Surrogate-model predictions

C (Fd-3m), Au atom at an interstitial site carrying total charge 0, diamond-cubic / ML-predicted HSE06 / migration enthalpy: 1.21 eV
Hf0.5Zr0.5O2 in hafnia's polar orthorhombic form, with Hf and Zr in alternate (001) planes, Se on O's site next to Zr on Hf's site / estimated HSE06 (remark: shallow levels aren't counted) / location of ε(+4/+2) above the valence band edge: 1.18 eV
cuprite Cu2O, nearest-neighbour pair of the H_i defect and F at an interstitial site / ML-predicted HSE06 (remark: shallow levels aren't counted) / energy of the 0/-1 transition below the conduction band bottom: 0.3 eV
cubic Y2O3, 1NN complex of O at an interstitial site with the W_Y substitutional defect / ML-predicted HSE06 (remark: shallow levels aren't counted) / transition level below conduction band (+3/+1): 4.65 eV